amorphous Ta87Ga7Ni6 oxide by ML-r²SCAN+rVV10 (remark: a learned potential made the glass) => density ρ 7.30 g/cm³
non-crystalline B21Bi9Co56Si14 by ML-DFT-r2SCAN (remark: a learned potential made the glass) => density ρ 8.20 g/cm³
Ge31S5Sb41Se23 glass by ML-r²SCAN+rVV10 (remark: a learned potential made the glass) => density ρ 5.36 g/cm³
La12Sb12Se76 glass by ML-r²SCAN+rVV10 (remark: a learned potential made the glass) => density ρ 5.00 g/cm³